Rough figures, taken from calculations and perturbed at random

Formula, Symmetry, Case, Theory, Remark, Result
monoclinic HfO2, P21/c, Lu on Hf's site next to Si on Hf's site, approximate HSE06 hybrid DFT, some electrons of Lu_Hf–Si_Hf(-3) may be the host's own; some electrons of Si_Hf(-2) may be the host's own, association energy (positive if bound) for (Lu_Hf-Si_Hf)^{-3} from Lu_Hf^{-1} + Si_Hf^{-2} -0.69 eV
InGaZnO4 (indium gallium zinc oxide), No. 10, "V_Ga–W_In center, modeled as an ordered alloy", approximate HSE06 hybrid DFT, W_In–v_Ga can rearrange into a lower defect; W_In(+3) may not be converged; v_Ga(-2) can rearrange into a lower defect; v_Ga can rearrange into a lower defect, association energy (positive if bound) for (W_In-V_Ga)^{+1} from W_In^{+3} + V_Ga^{-2} 2.86 eV
tetragonal TiSrO3, -, Nb_Ti–Mg_Ti center, approximate HSE06 hybrid DFT, "sensitive to the host's soft mode; the perfect host can distort, which the reference lacks", association energy (positive if bound) for (Mg_Ti-Nb_Ti)^{-1} from Mg_Ti^{-2} + Nb_Ti^{+1} -0.13 eV
theta-Al2O3, -, Mg_Al–Ga_Al center, approximate HSE06 hybrid DFT, -, association energy (positive if bound) for (Ga_Al-Mg_Al)^{0} from Ga_Al^{0} + Mg_Al^{0} -0.2 eV
alpha-quartz SiO2, No. 154, Na_i–Zr_Si center, approximate HSE06 hybrid DFT, -, association energy (positive if bound) for (Zr_Si-Na_i)^{+1} from Zr_Si^{0} + Na_i^{+1} -0.01 eV
4H-SiC, P63mc, B on Si's site next to Be on Si's site, approximate HSE06 hybrid DFT, -, association energy (positive if bound) for neutral pair from neutral constituents 0.9 eV
β-Si3N4, P63/m, vacancy of Si next to interstitial H, approximate HSE06 hybrid DFT, the host may rearrange around v_Si–H_i(+1); v_Si can rearrange into a lower defect, "association energy (positive if bound) for p-type limit, EF = Ev 1.41 eV"
wurtzite GaN, No. 186, Ga_i–P_N center, approximate HSE06 hybrid DFT, -, association energy (positive if bound) for neutral pair from neutral constituents 0.37 eV
beta-Ga2O3, -, H_i–Sn_Ga center, approximate HSE06 hybrid DFT, -, association energy (positive if bound) for neutral pair from neutral constituents -0.42 eV
m-ZrO2, -, Sc_Zr–Ge_Zr center, approximate HSE06 hybrid DFT, -, association energy (positive if bound) for (Ge_Zr-Sc_Zr)^{0} from Ge_Zr^{0} + Sc_Zr^{0} 0.23 eV
zinc-blende GaAs, -, V_Ga–Be_Ga center, approximate HSE06 hybrid DFT, Be_Ga–v_Ga can rearrange into a lower defect; v_Ga can rearrange into a lower defect, association energy (positive if bound) for (Be_Ga-V_Ga)^{-3} from Be_Ga^{-1} + V_Ga^{-2} -0.49 eV
rhombohedral AlLaO3, No. 167, V_O–N_O center, approximate HSE06 hybrid DFT, -, association energy (positive if bound) for neutral pair from neutral constituents 3 eV
diamond cubic Si, -, Cu_i–Al_Si center, approximate HSE06 hybrid DFT, -, association energy (positive if bound) for (Al_Si-Cu_i)^{0} from Al_Si^{-1} + Cu_i^{+1} 0.79 eV
2H-WSe2, -, V_W–Nb_W center, approximate HSE06 hybrid DFT, -, association energy (positive if bound) for (Nb_W-V_W)^{0} from Nb_W^{-1} + V_W^{0} + h⁺ 0.34 eV
zinc-blende InP, -, N_P–Cd_In center, approximate HSE06 hybrid DFT, -, association energy (positive if bound) for neutral pair from neutral constituents 0.21 eV
h-BN, -, N_B–B_N center, approximate HSE06 hybrid DFT, -, association energy (positive if bound) for neutral pair from neutral constituents 7.16 eV